Rough figures, taken from calculations and perturbed at random

formula, system, theory, remark, result
monoclinic HfO2, In_Hf-N_O pair, approximate HSE06, the host may rearrange around In_Hf(+1); the host may rearrange around N_O(+6); N_O(+6) may not be converged, Fermi-level-dependent binding energy at the host's own trapped hole's level 0.86 eV
wurtzite GaN, nearest-neighbor pair of a H interstitial and In in place of one Ga atom, approximate HSE06, -, binding energy (positive if they attract) (Fermi level at the valence band's top) 0.59 eV